ML estimates for real and hypothetical materials (not calculations).

pentatitanium trisilicide (10−10) covered by Cu3Au(111) by ML-r2SCAN+rVV10 (remark: this method failed a lab check) → work of separation 3.23 J/m^2
Ce(111) on WO2(100) (tugarinovite structure) by ML-r2SCAN+rVV10 (remark: this method failed a lab check) → work of separation 2.71 J/m^2
magnesium diboride (10−11) covered by iron(110) by ML-r2SCAN+rVV10 (remark: this method failed a lab check) → work of separation 3.50 J/m^2
Cr(110) on NiGe(210) (MnP structure) by ML-r2SCAN+rVV10 (remark: this method failed a lab check) → work of separation 3.24 J/m^2